Estimates, from a fitted model

Columns: ML-estimated isotropic shear modulus [GPa]; ML-estimated atomic volume [Å³]
CaH4SeO6 16.9 10.94
In2HfO5 (Cmcm) 69 12.82